To the reader: each result here is what a machine-learned model estimates the named functional would give, not a calculation or measurement. Some random noise has been added.

Density functional theory with surrogate r2SCAN puts the interfacial dopant segregation energy for the Cu interstitial where TiAl meets SiGe(001) (remark: an idealized interface) at about -2.5 eV.
Surrogate r2SCAN puts the interfacial segregation energy for Mg on the Si sublattice at the boundary between Si(001) and a film of ErAs (remark: an idealized interface) at -2.8 eV.
Next is an extra Sc atom between lattice sites at the Ge(001) face beneath a layer of amorphous Tm0.9Zn0.1O1.45 (remark: an idealized interface; a learned potential made the glass), where surrogate r2SCAN puts the segregation energy (negative when the best interface site is more stable than a site inside the semiconductor) at -8.06 eV.
In this work, the interface segregation energy for the Pd interstitial at the interface of Sr (fcc) on Si(001) (remark: an idealized interface) at the surrogate r2SCAN level is about -2.28 eV.
Surrogate r2SCAN | Pt on Si(110) with Sn occupying one Si site at the interface (remark: an idealized interface) | segregation energy per dopant atom | -1.12 eV
Modelling one Cl atom in an interstitial position at the boundary between Si(111) and a film of ZrW2 (remark: an idealized interface) with surrogate r2SCAN, one finds that the interface segregation energy (lowest-energy interface site minus semiconductor bulk site) is -3.3 eV.
